Learned estimates of DFT results for materials that may not exist:

Crystal; Symmetry; Functional; Hole mass [m_e]
BaLaScTiO6; R3, rhombohedral; ML-r2SCAN; 2.48
Ba2MgCl6; P-3m1, trigonal; ML-r2SCAN; 1.84
Fr2LiEuBr6; Fm-3m, cubic; ML-r2SCAN+rVV10; 2.08
MgCrF5; C2/c, monoclinic; ML-r2SCAN; 13.2
CaMgSe2; R-3m; ML-r2SCAN+rVV10; 0.78
C5H3Cl2HgBr2N; C2/c, monoclinic; ML-r2SCAN+rVV10; 3.9
C2H14B2S2; P21/c, monoclinic; ML-r2SCAN+rVV10; 5.3
Pa5Si2Br9; Pnma, orthorhombic; ML-r2SCAN+U; 6.5